Within ML-DFT (r2SCAN), trigonal V2Li2SeS3 (P3m1) is found to have an E_form of -1.29 eV per atom.
tetragonal Ru6Sr2KSi2As4 (I4/mmm) was studied in ML-DFT (r2SCAN), where its E_form equals -0.71 eV per atom.